# Output of a DFT surrogate for materials that may not exist

Fe₂TiSi (Pnma, #62), (101) facet
functional: ML-r2SCAN meta-GGA
vacuum work function: 3.81 eV

ML MoSSe (S side down)/tin(100)
functional: ML-r²SCAN+rVV10 with HSE06 band edges
remark: this method failed a lab check
φBn: 0.35 eV

GaSb/CdS0.375Se0.625 on GaSb(001)
functional: ML-HSE06 + spin-orbit coupling
remark: this method failed a lab check
Ec(CdS₀.₃₇₅Se₀.₆₂₅) - Ec(GaSb): -0.61 eV

ML bismuth oxychloride/PtTe
functional: ML-r²SCAN+rVV10 with HSE06 band edges
remark: this method failed a lab check
φBn: 0.15 eV

β-tungsten, Sn in dilute solid solution
functional: ML-r2SCAN meta-GGA
impurity solution energy relative to its pure element: 1.64 eV

praseodymium (Fm3̄m, #225), Pd in dilute solid solution
functional: ML-r2SCAN meta-GGA
impurity solution energy relative to its pure element: -0.93 eV

PZT 50/50 (P4mm, #99), chromium substituting for titanium
functional: ML-r²SCAN with HSE06 band edges
remark: further charges may be stable
acceptor ionization energy (0/−): 1.36 eV

SrMg₂P₂ (P3̄m1, #164)
functional: ML-r²SCAN+rVV10
remark: without LO-TO splitting
maximum zone-center phonon frequency (no LO-TO splitting): 326 1/cm